Fr₃Li₁₁Y₁₀S₂₂(101) slab in Fmm2, No. 42 by ML-r²SCAN+rVV10 -> valence band maximum below the vacuum level 4.90 eV
CdGe3Se4 in R3m by ML-r²SCAN+rVV10 -> incompressibility 38.9 GPa
Sr4Al2TeS in P63/mmc, neutral Al vacancy, Al-rich by ML-DFT (r2SCAN) -> defect formation energy 1.83 eV
Ba3Dy2ErAg3Se9 in Cmcm by ML-r²SCAN+rVV10 (remark: 4f levels left out) -> predicted E_gap 1.48 eV
Cu2BaSiO5 in C2/m by ML-r²SCAN+U (remark: without LO-TO splitting) -> maximum zone-center phonon frequency (no LO-TO splitting) 971 cm-1
amorphous Ge63Al37 oxide by ML-DFT (r2SCAN) (remark: a learned potential made the glass) -> predicted Eg including tail states 3.63 eV
amorphous ZrO₂-La₂O₃-HfO₂ (24.7 mol% HfO₂ and 12.4 mol% La₂O₃, balance ZrO₂) by ML-r²SCAN+rVV10 (remark: a learned potential made the glass) -> mass density 6.51 g/cm3
Sn₅IF₄ in Cm, No. 8 by ML-DFT (r2SCAN) -> incompressibility 15.3 GPa
Sc₂BaO₂ in I4/mmm, No. 139, pair of Sc_Ba and Ba_Sc antisite defects, charge: 0 by ML-DFT (r2SCAN) -> energy required to interchange two atoms on nearby lattice sites 3.24 eV
TaRuRhPt in Pmmm, No. 47 by ML-DFT (r2SCAN) -> ΔHf -0.61 eV atom⁻¹
In₂Cu₂Ge₃Pd₃Se₁₆ in C222₁, No. 20 by ML-r²SCAN+rVV10 -> hole mass 1.64 m0
Ca5Co2(CO3)8 in P1 by ML-DFT (r2SCAN) -> elastic shear modulus 28.5 GPa
P42/mnm IrO2(110) on I4/mmm Ca4P2O(001), fit 2 by ML-r²SCAN+rVV10 with HSE06 band edges (remark: this method failed a lab check) -> barrier height ΦBn 1.35 eV
In6Ga2AgPb2O12 in Cm by ML-DFT (r2SCAN) -> effective mass of electrons 0.70 m0
Hf₇Sc₁₅Ni₂P₁₆ in R3m, No. 160 by ML-DFT (r2SCAN) -> elastic shear modulus 75 GPa
WSi₂N₄ monolayer contacted by Ni(111) by ML-r²SCAN+rVV10 -> unrelaxed work of separation W_sep 0.51 J/m^2